Neural-network predictions for real and hypothetical materials (not first-principles results):

1. Mg₃InNi₆Ag₈ (No. 99): ML-r2SCAN theoretical density 8.62 g cm⁻³
2. Ti₄Sn₅Ge₂Bi₃Ir₆ (No. 26): ML-r2SCAN theoretical density 11.1 g cm⁻³